# Output of a DFT surrogate for real and hypothetical materials (not simulated directly)

Formula & Theory & Remark & Valence-band edge of GaN above that of Mg$_{0.125}$Zn$_{0.875}$O [eV] \\
\hline
GaN/Mg0.125Zn0.875O on ZnO(0001) & ML-HSE06 + SOC & this method failed a lab check & 0.08 \\